Properties predicted by machine learning for materials that may not exist (not simulated directly):

an ML model of a dielectric-dependent hybrid + spin-orbit coupling run on NaNbO₃/KNbₓSb₁₋ₓO₃ (x = 0.75) interface, (001) orientation, at the in-plane lattice constant of SrZr₀.₅Sn₀.₅O₃ (remark: this method failed a lab check) finished: conduction band offset ΔEc (positive if lower in NaNbO₃) = -0.19 eV
ML-HSE06 + spin-orbit coupling run on In₀.₁₈₇₅Al₀.₆₂₅Ga₀.₁₈₇₅As/InₓAl₁₋ₓP (x = 0.125) interface, (110) orientation, at the in-plane lattice constant of Ge (remark: this method failed a lab check) finished: valence band offset ΔEv (positive if lower in In₀.₁₂₅Al₀.₈₇₅P) = 0.63 eV